All values below are estimates from a machine-learned model of what the named method would give, not calculations or measurements. Some random noise has been added.

Q: What is the ML-r²SCAN interfacial segregation energy (energy at the preferred interface site, taking the semiconductor interior as zero) for the Sc_i defect at the VPt2 (relaxed from COD 1538092)/Si(110) interface (remark: an idealized interface)? A: about -3.2 eV.
The bulk-to-interface transfer energy (dopant energy at the best interface site minus that in the semiconductor) for an extra hydrogen atom between lattice sites at the interface that Si(111) forms with Er (remark: an idealized interface), according to ML-r²SCAN, is about -2.49 eV.
The ML-r²SCAN data give the segregation energy per atom (most stable interface position minus a position inside the semiconductor) for substitutional gallium at the boundary between Si(001) and a film of a-Ga0.7La0.3O1.5 (remark: an idealized interface; a learned potential made the glass) as about 0.22 eV.
Method: ML-r²SCAN; property: dopant segregation energy (positive if the dopant prefers the semiconductor interior to every interface site); structure: interstitial zirconium at the interface between a-Ti0.8Si0.2O2 and SiGe(001) (remark: an idealized interface; a learned potential made the glass); value: -3.6 eV.
For the zinc interstitial placed at the WGe2 (MoSi2 type)-on-Si(111) interface (remark: an idealized interface), we find the ML-r²SCAN interfacial segregation energy (energy at the preferred interface site, taking the semiconductor interior as zero) to be -1.5 eV.
With exchange and correlation described by ML-r²SCAN, the segregation energy (best interface site versus semiconductor bulk, negative values favour pile-up) for the ScSb/Si(001) heterointerface hosting a single phosphorus atom replacing Si (remark: an idealized interface) is -1.30 eV.
In ML-r²SCAN, the solute segregation energy (energy with the dopant at its preferred interface site less that with it in the semiconductor) associated with the platinum interstitial located at the Si(111)/MgGa2 boundary (remark: an idealized interface) is about -2.1 eV.
The ML-r²SCAN data give the interfacial dopant segregation energy for interstitial zirconium at an interface site in the Cd/SiGe(110) stack (remark: an idealized interface) as -2.0 eV.
Entry for beryllium at a site normally held by Si at the buried interface of a-Y2Zr2O7-covered Si3Ge(001) (remark: an idealized interface; a learned potential made the glass): ML-r²SCAN dopant segregation energy (positive if the dopant prefers the semiconductor interior to every interface site) = -1.18 eV.
For the Nb_i defect where Mo2N meets Ge(001) (remark: an idealized interface), ML-r²SCAN gives the segregation energy as -2.43 eV.
For a single vanadium interstitial at the boundary between Si(001) and a film of a-Ta0.7Ga0.3O2.2 (remark: an idealized interface; a learned potential made the glass), ML-r²SCAN gives the dopant segregation energy as 0.3 eV.
The ML-r²SCAN data give the segregation energy (dopant energy at the best interface site minus that inside the semiconductor) for carbon at an interstitial site placed at the PtGe (MnP type)-on-Si(111) interface (remark: an idealized interface) as -0.60 eV.
